Values estimated by a neural network for possibly hypothetical materials (not first-principles results)

Calculations on Sr5Nb4O15 in P-3c1 with ML-r2SCAN shifted to the HSE06 gap yield a predicted onset above band gap of 0.250 eV. Calculations on CeCs2S3 in P2_1/m with ML-r2SCAN+rVV10 shifted to the HSE06 gap yield a predicted onset above band gap of 0.137 eV. With ML-r2SCAN shifted to the HSE06 gap, we obtain for Ca2GaF7 in P21/c a predicted onset above band gap of 0.160 eV. With ML-r2SCAN shifted to the HSE06 gap, we obtain for IrTlO4 in C2/c a predicted onset above band gap of 0.106 eV. Calculations on Ag5B2Os3Cl18F8 in P-1 with ML-r2SCAN shifted to the HSE06 gap yield a predicted onset above band gap of 0.042 eV. With ML-r2SCAN+rVV10 shifted to the HSE06 gap, we obtain for K5Te3 in I4/m a predicted onset above band gap of 1.006 eV. With ML-r2SCAN+rVV10 shifted to the HSE06 gap, we obtain for ordered Rb2Sn0.5Ge0.5Te3 in P1 a predicted onset above band gap of 0.143 eV. Calculations on YInCl7 in Pc with ML-r2SCAN+U shifted to the HSE06 gap yield a predicted onset above band gap of 0.054 eV. Calculations on KCdInCl6 in P-31c with ML-r2SCAN+rVV10 shifted to the HSE06 gap yield a predicted onset above band gap of 0.135 eV. Calculations on Cu6ZrMg2Ba3F32 in I-42m with ML-r2SCAN shifted to the HSE06 gap yield a predicted onset above band gap of 0.065 eV. Calculations on C6H8Br4N4Pb in C2/c with ML-r2SCAN+rVV10 shifted to the HSE06 gap yield a predicted onset above band gap of 0.057 eV. With ML-r2SCAN shifted to the HSE06 gap, we obtain for Sn2NdBaS6 in Pmc2_1 (remark: 4f levels left out) a predicted onset above band gap of 0.555 eV. With ML-r2SCAN+rVV10 shifted to the HSE06 gap, we obtain for B13H14N4O4 in P3 a predicted onset above band gap of 0.144 eV. Calculations on Ge2SiSe4 in P2_1/c with ML-r2SCAN+rVV10 shifted to the HSE06 gap yield a predicted onset above band gap of 0.218 eV. With ML-r2SCAN shifted to the HSE06 gap, we obtain for BiLaCaPbO6 in P4_2/nnm a predicted onset above band gap of 0.846 eV. With ML-r2SCAN shifted to the HSE06 gap, we obtain for NiIn2PS4 in P-1 a predicted onset above band gap of 0.217 eV. Calculations on FrTaAs2O8 in C2/m with ML-r2SCAN shifted to the HSE06 gap yield a predicted onset above band gap of 0.286 eV. With ML-r2SCAN+rVV10 shifted to the HSE06 gap, we obtain for C24H24SrN6O2Mo2 in P-1 a predicted onset above band gap of 0.035 eV. Calculations on GdSb2O4Br in P4/mmm with ML-r2SCAN shifted to the HSE06 gap yield a predicted onset above band gap of 0.792 eV. Calculations on K3P11 in Pbcn with ML-r2SCAN shifted to the HSE06 gap yield a predicted onset above band gap of 0.138 eV. Calculations on Bi3LiO4I2 in Amm2 with ML-r2SCAN shifted to the HSE06 gap yield a predicted onset above band gap of 0.458 eV. Calculations on ReTl2Br5F in I4mm with ML-r2SCAN+rVV10 shifted to the HSE06 gap yield a predicted onset above band gap of 0.363 eV. Calculations on ordered GeSe1.5S0.5 in Pmmn with ML-r2SCAN shifted to the HSE06 gap yield a predicted onset above band gap of 0.817 eV. Calculations on TcSr3KO6 in R-3c with ML-r2SCAN shifted to the HSE06 gap yield a predicted onset above band gap of 0.041 eV.